Q: What does ML-r²SCAN give for LiPrZn2Al2 (Cmmm)?
A: The reflectance at a wavelength of 550 nm is 57.7 %.